Surrogate-model predictions

Sr(0001) grown on Mg$_4$Ta$_2$O$_9$(0001) by ML-estimated r2SCAN+rVV10 (remark: this method failed a lab check: work of separation) => separation work 0.86 J m⁻²
CsGeI$_3$(11$\bar{2}$0) grown on 4H SiC(10$\bar{1}$0) by ML-estimated r2SCAN+rVV10 => separation work 1.01 J m⁻²